Estimates for ideal, clean interfaces

Crystal; Functional; Remark; Result
Y(0001)/W2C(101) (ζ-Fe2N structure); surrogate r²SCAN+rVV10; this method has passed no lab check, and failed one on pairs that react; work of separation (WoS) 3.8 J/m2
tetragonal Sn(100) with a tetragonal Ti5Te4(110) overlayer; surrogate r²SCAN+rVV10; -; work of interfacial separation 0.6 J/m2
hexagonal Zr5Al3C(0001) with a hexagonal PdTe(0001) overlayer; surrogate r²SCAN+rVV10; -; work of interfacial separation 3.6 J/m2
orthorhombic CaZrO3(100) with a cubic Ta(110) overlayer; surrogate r²SCAN+rVV10; this method failed a lab check: work of separation; work of interfacial separation 2.2 J/m2
tetragonal InGaAs2(112) [zincblende (110)] with a cubic HoTe(100) overlayer; surrogate r²SCAN+rVV10; this method failed a lab check: work of separation; work of interfacial separation 0.9 J/m2
hexagonal Ru(0001) with a cubic Bi2Ir2O7(111) overlayer; surrogate r²SCAN+rVV10; -; work of interfacial separation 3.1 J/m2
orthorhombic BaTiO3(100) with an orthorhombic Y3Ge5(011) overlayer; surrogate r²SCAN+rVV10; this method failed a lab check: work of separation; work of interfacial separation 2 J/m2
cubic YSe(100) with a cubic SmRh(111) overlayer; surrogate r²SCAN+rVV10; -; work of interfacial separation 1.9 J/m2
orthorhombic Pd7Se4(010) with an orthorhombic Ni2Si(100) overlayer; surrogate r²SCAN+rVV10; -; work of interfacial separation 3 J/m2
Pm-3n Nb3Au(100) on P63/mcm Nb5N6(10-10); surrogate r²SCAN+rVV10; -; work of interfacial separation 4.8 J/m2
Pm-3m ErMg(110) on Fm-3m NbN(100); surrogate r²SCAN+rVV10; -; work of interfacial separation 2.7 J/m2
orthorhombic Pb2OClF(111) with a cubic NaCl(100) overlayer; surrogate r²SCAN+rVV10; -; work of interfacial separation 0.3 J/m2